Within ML-r2SCAN+rVV10 with HSE06 band edges, rhombohedral NiBr2(0001) covered by orthorhombic Ag2SiO3(011) is found to have a valence offset (film less substrate) of 1.4 eV.